Q: What does ML-r2SCAN+rVV10 give for non-crystalline Al-Ti-O (cation ratio Al:Ti = 91:9) (remark: a learned potential made the glass)?
A: The modulus of elasticity is 160 GPa.

Q: What does ML-r2SCAN+rVV10 give for non-crystalline Si19.1Mg11.6P6.8O53.7N8.7 (remark: a learned potential made the glass)?
A: The modulus of elasticity is 93 GPa.

Q: What does ML-r2SCAN+rVV10 give for non-crystalline Mg-Ge-Nb-O (cation ratio Mg:Ge:Nb = 81:10:9) (remark: a learned potential made the glass)?
A: The modulus of elasticity is 120 GPa.

Task: estimate the ML-r2SCAN result for a-W-B-Si (11 at.% B and 9 at.% Si, balance W) (remark: a learned potential made the glass; the modulus is about 15% above a fully relaxed glass's).
Answer: modulus of elasticity 242 GPa

Q: What does ML-r2SCAN+rVV10 give for non-crystalline Te-Se-Sn-As (29 at.% Se, 22 at.% Sn and 11 at.% As, balance Te) (remark: a learned potential made the glass)?
A: The modulus of elasticity is 21.0 GPa.

Task: estimate the ML-r2SCAN+rVV10 result for non-crystalline Si0.611C0.389:H (10 at.% H, density 2.301 g/cm³) (remark: a learned potential made the glass).
Answer: modulus of elasticity 147 GPa

Task: estimate the ML-r2SCAN result for a-Fe-B-Ta (18 at.% B and 14 at.% Ta, balance Fe) (remark: a learned potential made the glass; the modulus is about 15% above a fully relaxed glass's).
Answer: modulus of elasticity 172 GPa

Task: estimate the ML-r2SCAN+rVV10 result for non-crystalline Fe-H (42 at.% H, balance Fe, density 2.296 g/cm³) (remark: a learned potential made the glass).
Answer: modulus of elasticity 195 GPa

Task: estimate the ML-r2SCAN+rVV10 result for amorphous Hf60Ca22Zr18 oxide (remark: a learned potential made the glass).
Answer: modulus of elasticity 126 GPa

Task: estimate the ML-r2SCAN result for a-Fe-B-Ta (36 at.% B and 7 at.% Ta, balance Fe) (remark: a learned potential made the glass; the modulus is about 15% above a fully relaxed glass's).
Answer: modulus of elasticity 218 GPa

Q: What does ML-r2SCAN+rVV10 give for non-crystalline silicon tantalum calcium oxide (Si0.69Ta0.21Ca0.1O2.005) (remark: a learned potential made the glass)?
A: The modulus of elasticity is 66 GPa.

Task: estimate the ML-r2SCAN result for a-Fe-P-Nb (11 at.% P and 8 at.% Nb, balance Fe) (remark: a learned potential made the glass; the modulus is about 15% above a fully relaxed glass's).
Answer: modulus of elasticity 145 GPa